Neural-network predictions for possibly hypothetical materials.

Q: What does ML-r²SCAN give for YIrC4 in Cmmm?
A: The DOS(E$_F$) is 0.14 per eV per atom.

Task: estimate the ML-r²SCAN result for Ga$_6$AlS$_2$ in Pnnm.
Answer: DOS(E$_F$) 0.19 per eV per atom

Q: What does ML-r²SCAN give for Pd8BiSb2 in Immm?
A: The DOS(E$_F$) is 0.40 per eV per atom.

Q: What does ML-r2SCAN+rVV10 give for Ac2Al in I4/mcm?
A: The DOS(E$_F$) is 1.0 per eV per atom.